# Output of a DFT surrogate for known or invented materials (not calculations)

compound, space group, functional, remark, result
SrSeS3, "Pa-3, cubic", ML-r2SCAN+rVV10, -, formation enthalpy -0.99 eV per atom
cubic strontium oxide (100) contacted by cubic Sc3InN (110), -, ML-r2SCAN+rVV10 with HSE06 band edges, this method failed a lab check, Schottky barrier to the conduction band 0.46 eV